The numbers that follow are not calculations or measurements: all are machine-learned estimates of what the specified method would give. Some random noise has been added.

The ML-estimated HSE06 result for the binding energy (drop in energy from two distant neutral defects to one neutral pair) of the 1NN complex of substitutional Sb on the Si site with an extra Li atom between lattice sites in SiGe, ordered as zinc blende (the real alloy is random) is 0.1 eV.
With ML-estimated HSE06, the defect-pair binding energy (all species neutral, positive for attraction) for a pair of adjacent defects in SiGe, ordered as zinc blende (the real alloy is random) comprising a single Ca atom replacing Ge and one Mn atom in an interstitial position is 2.3 eV.
Going by ML-estimated r2SCAN, the dopant segregation energy (positive if the dopant prefers the semiconductor interior to every interface site) for one As atom in place of a host Ge atom in the interfacial region of YSi/Ge(110) (remark: an idealized interface) should be -1.1 eV.
Property: interfacial segregation energy; system: a single Cu interstitial at the Si(001) face beneath a layer of Ca (fcc) (remark: an idealized interface); ML-estimated r2SCAN value: about -1.4 eV.
For the S_i defect added to a vacancy with one Al on neighbouring lattice sites in Ge (remark: all defects neutral), the stepwise interstitial binding energy expected from ML-estimated HSE06 is about 3.6 eV.
The defect-defect binding energy for a pair of adjacent defects in rutile TiO2 comprising P at a site normally held by O and Ga occupying one Ti site (remark: all defects neutral), according to ML-estimated HSE06, is 2.4 eV.
[ML-estimated r2SCAN] The interface segregation energy (referenced to the dopant inside the semiconductor, negative if the best interface site attracts it) for Te occupying one Si site at the interface of IrO2 on Si(111) (remark: an idealized interface) is -3.4 eV.
Using ML-estimated r2SCAN+rVV10, we find that the interfacial work of separation for Os(0001) bonded to ZnO(10-10) (wurtzite structure) with 9.9 atoms/nm² of F in between (remark: this method failed a lab check: a work of adhesion's change between two substrates) is 1.19 J/m2.
Method: ML-estimated HSE06; property: binding energy (neutral pair relative to its separate neutral parts, positive if bound); structure: the first-neighbour pair formed by F on the As sublattice and a vacant Ga site in In0.5Ga0.5As, with In and Ga in alternate (001) planes (the real alloy is mostly random); value: 2.44 eV.
Method: ML-estimated HSE06; property: defect-pair binding energy (all species neutral, positive for attraction); structure: SiGe, ordered as zinc blende (the real alloy is random) with a single S atom replacing Ge sitting right next to the N interstitial; value: 2.0 eV.
With the ML-estimated HSE06 functional, the defect binding energy (pair and separate parts all uncharged, positive means bound) for Sb at a site normally held by Ti and an empty O lattice site on neighbouring sites in SrTiO3 (I4/mcm) works out to about 0.80 eV.
Our ML-estimated r2SCAN estimate of the minimum segregation energy (interface minus semiconductor interior, at the most favourable site) for interstitial Ru at the interface that Si(110) forms with W (remark: an idealized interface) is about -1.9 eV.
System: the N-on-Si substitution at the interface that Si(110) forms with V3Ge (remark: an idealized interface); functional: ML-estimated r2SCAN; minimum segregation energy (interface minus semiconductor interior, at the most favourable site): about -2.1 eV.
The short answer is that the ML-estimated HSE06 neutral-pair binding energy for As at a site normally held by Si paired with one S atom in an interstitial position at nearest-neighbour distance in SiGe (F-43m) is about 0.7 eV.
In this work, the work of separation (relaxed, with the impurity staying on whichever surface gives the lower energy) for the interface between W(110) and niobium monoxide-type NbO(110) containing 8.0 atoms of N per square nanometre (remark: not checked against measurements) at the ML-estimated r2SCAN level is 2.96 J/m².
